Estimates from a network trained on simulations for possibly hypothetical materials (not first-principles results):

Task: estimate the ML-r²SCAN result for Pd5CaAs2 (Immm).
Answer: average linear thermal expansion coefficient at 300 K 14.4 ×10⁻⁶ K⁻¹

Task: estimate the ML-r2SCAN+rVV10 with HSE06 band edges result for the Ar(100)/PbSe(100) heterojunction.
Answer: VBO (Ar relative to PbSe) -6.48 eV

Q: What does ML-r2SCAN+rVV10 give for amorphous 61.3Sc2O3–38.7SrO (mol%) (remark: a learned potential made the glass)?
A: The energy of formation is -3.63 eV/atom.

Q: What does ML-HSE06 with spin–orbit coupling give for the In0.5Al0.3125Ga0.1875As–Al0.125In0.875P heterointerface, coherently strained to (001)-oriented GaSb (remark: this method failed a lab check)?
A: The CBO (In0.875Al0.125P relative to In0.5Al0.3125Ga0.1875As) is 0.22 eV.

Q: What does ML-r²SCAN give for Cu3Pt2 (I-4m2)?
A: The B0 is 204 GPa.

Q: What does ML-r2SCAN+rVV10 give for BaLu2S4 (R3)?
A: The hole effective mass is 1.06 m0.

Q: What does ML-r²SCAN give for Pd12CuBi3 (P4/mmm)?
A: The G-modulus is 42.1 GPa.

Q: What does ML-r2SCAN+rVV10 give for amorphous 64.3HfO2–11.9Al2O3–16.7ZrO2–7.1La2O3 (mol%) (remark: a learned potential made the glass)?
A: The energy of formation is -3.65 eV/atom.

Task: estimate the ML-r²SCAN result for a GaCuPd3(311) slab (Cmmm).
Answer: work function φ 4.77 eV

Q: What does ML-r2SCAN+rVV10 with HSE06 band edges give for the K2O(110)/Bi2TeO6(010) heterojunction?
A: The VBO (K2O relative to Bi2TeO6) is 1.21 eV.

Q: What does ML-r²SCAN give for a GdTlNa2Br6(110) slab (P2_1)?
A: The surface energy per unit area is 0.15 J m⁻².

Q: What does ML-r2SCAN+rVV10 give for Ga2NiSe4 (P1)?
A: The electron effective mass m* is 2.9 m0.

Task: estimate the ML-r2SCAN+U result for MgGe4V2O12 (P1).
Answer: G-modulus 48.6 GPa

Q: What does ML-HSE06 give for V3Cr3As (C2/c)?
A: The estimated bandgap is 0.00 eV.

Q: What does ML-r2SCAN+U give for TaCoSr2O6 (Fm-3m)?
A: The estimated bandgap is 2.65 eV.

Task: estimate the ML-r²SCAN result for Al3GaN4 (Pm).
Answer: static εr 8.5

Q: What does ML-r²SCAN give for GaNiCoTa (P6)?
A: The estimated bandgap is 0.00 eV.

Task: estimate the ML-r²SCAN result for a Ga2InTi6(101) slab (P4_2/mnm).
Answer: surface energy per unit area 1.83 J m⁻²

Task: estimate the ML-r2SCAN+rVV10 with HSE06 band edges result for the ZnAl2Se4(100)/SrN2O6(110) heterojunction.
Answer: VBO (ZnAl2Se4 relative to SrN2O6) 2.43 eV

Task: estimate the ML-r2SCAN+rVV10 with HSE06 band edges result for Mo on the Te site in MoFeTeO6 (P2_12_12) (remark: further charges may be stable).
Answer: trap level Et − Ev (1+/0) 1.83 eV

Task: estimate the ML-r2SCAN+rVV10 result for the (100) surface of LaO(IO3) (Pca21).
Answer: IP 6.29 eV

Q: What does ML-r²SCAN give for a Pd21Bi2Ga4Nb2(111) slab (P4/mmm)?
A: The O adsorption energy (r2SCAN) is -0.75 eV.

Task: estimate the ML-r²SCAN result for Zn2AgCa4 (I4/mmm).
Answer: free-carrier plasma frequency 4.21 eV

Task: estimate the ML-r2SCAN with HSE06 band edges result for Se on Te's site in Co2Ge3Te3 (R-3) (in the growth that favours it most) (remark: further charges may be stable).
Answer: defect formation energy at mid-gap 0.12 eV